Estimated by a model fitted to DFT

{"formula": "WN(10-12) on Li2PdO2(001)", "xc": "ML-predicted r²SCAN+rVV10", "remark": "this method failed a lab check: work of separation", "work of separation [J/m²]": 1.74}
{"formula": "interface between Cu(001) and SiO2(110) (rutile type)", "xc": "ML-predicted r²SCAN+rVV10", "remark": "this method failed a lab check: a work of adhesion's change between two substrates", "work of separation [J/m²]": 0.93}
{"formula": "PaAs2(001) on Sr3As4(110)", "xc": "ML-predicted r²SCAN+rVV10", "remark": "this method failed a lab check: work of separation", "work of separation [J/m²]": 0.78}
{"formula": "interface between Al(111) and rock salt-structured MgO(110)", "xc": "ML-predicted r²SCAN+rVV10", "remark": "this method failed a lab check: a work of adhesion's change between two substrates", "work of separation [J/m²]": 1.89}
{"formula": "Pt(100) on Cu2CdGeTe4(103)", "xc": "ML-predicted r²SCAN+rVV10", "remark": "this method failed a lab check: work of separation", "work of separation [J/m²]": 2.75}
{"formula": "Ti2C(110) on ZrRu(110)", "xc": "ML-predicted r²SCAN+rVV10", "work of separation [J/m²]": 3.54}
{"formula": "MoB(001) on hexagonal MoTe2(0001)", "xc": "ML-predicted r²SCAN+rVV10", "remark": "this method failed a lab check: work of separation", "work of separation [J/m²]": 1.06}
{"formula": "Mo2N(101) on NbP(103)", "xc": "ML-predicted r²SCAN+rVV10", "work of separation [J/m²]": 4.05}
{"formula": "HgCdO2(010) on Sc2O2S(0001)", "xc": "ML-predicted r²SCAN+rVV10", "work of separation [J/m²]": 0.81}
{"formula": "LiTl(100) on Nb5N6(10-12)", "xc": "ML-predicted r²SCAN+rVV10", "work of separation [J/m²]": 2.03}
{"formula": "Pm-3m YbPd(111) on I-42d CuGaS2(101)", "xc": "ML-predicted r²SCAN+rVV10", "remark": "this method failed a lab check: work of separation", "work of separation [J/m²]": 2.02}
{"formula": "Fm-3m TbAs(100) on P-3m1 Ta2C(01-11)", "xc": "ML-predicted r²SCAN+rVV10", "work of separation [J/m²]": 2.11}
{"formula": "MgBr2(0001) on BeS(111)A", "xc": "ML-predicted r²SCAN+rVV10", "work of separation [J/m²]": 0.22}
{"formula": "Sr2NI(0001) on CaCd2Sb2(0001)", "xc": "ML-predicted r²SCAN+rVV10", "work of separation [J/m²]": 0.21}
{"formula": "C2/m As2Te3(001) on Pnma SrCaSi(001)", "xc": "ML-predicted r²SCAN+rVV10", "work of separation [J/m²]": 1.44}
{"formula": "TaN(11-20) (P-6m2) on CaMgC2O6(21-34)", "xc": "ML-predicted r²SCAN+rVV10", "remark": "this method failed a lab check: work of separation", "work of separation [J/m²]": 1.24}
{"formula": "interface between Ca(001) and TaN(10−11) (ε-TaN type)", "xc": "ML-predicted r²SCAN+rVV10", "remark": "this method has passed no lab check, and failed one on pairs that react", "work of separation [J/m²]": 2.21}
{"formula": "Co2FeAl(111) on CoPt(100)", "xc": "ML-predicted r²SCAN+rVV10", "work of separation [J/m²]": 4.04}
{"formula": "LaPb3(111) on YGe3(001)", "xc": "ML-predicted r²SCAN+rVV10", "work of separation [J/m²]": 1.4}
{"formula": "Ir4Si5(001) on LaOS(110)", "xc": "ML-predicted r²SCAN+rVV10", "remark": "this method failed a lab check: work of separation", "work of separation [J/m²]": 1.62}
{"formula": "TbZn(100) on K2Se3(010)", "xc": "ML-predicted r²SCAN+rVV10", "remark": "this method failed a lab check: work of separation", "work of separation [J/m²]": 2.93}
{"formula": "Pm-3n V3Sb(110) on I41md NbP(001)", "xc": "ML-predicted r²SCAN+rVV10", "work of separation [J/m²]": 4.98}
{"formula": "Zr2Ni(101) on In(101)", "xc": "ML-predicted r²SCAN+rVV10", "work of separation [J/m²]": 2.7}
{"formula": "CuInSe2(110) on Rb2O(110)", "xc": "ML-predicted r²SCAN+rVV10", "work of separation [J/m²]": 1.07}
{"formula": "Zr5Te4(110) on hexagonal C(0001)", "xc": "ML-predicted r²SCAN+rVV10", "work of separation [J/m²]": 0.42}
{"formula": "Pm-3m Po(100) on Pnma Sr3GeO(010)", "xc": "ML-predicted r²SCAN+rVV10", "remark": "this method failed a lab check: work of separation", "work of separation [J/m²]": 0.99}
{"formula": "hexagonal Co(0001) on Lu2Si2O7(110)", "xc": "ML-predicted r²SCAN+rVV10", "remark": "this method failed a lab check: work of separation", "work of separation [J/m²]": 0.97}
{"formula": "Hf5Ge3(10-10) on ZnSiAs2(110)", "xc": "ML-predicted r²SCAN+rVV10", "remark": "this method failed a lab check: work of separation", "work of separation [J/m²]": 2.56}
{"formula": "V2AlC(10-10) on Cr(110)", "xc": "ML-predicted r²SCAN+rVV10", "work of separation [J/m²]": 3.47}
{"formula": "K(110) on W5Si3(101)", "xc": "ML-predicted r²SCAN+rVV10", "work of separation [J/m²]": 1.14}
{"formula": "Ta3AlC2(0001) on OsP2(010)", "xc": "ML-predicted r²SCAN+rVV10", "remark": "this method failed a lab check: work of separation", "work of separation [J/m²]": 5.64}
{"formula": "Sr2TiO4(001) on ZnGeAs2(100)", "xc": "ML-predicted r²SCAN+rVV10", "work of separation [J/m²]": 1.08}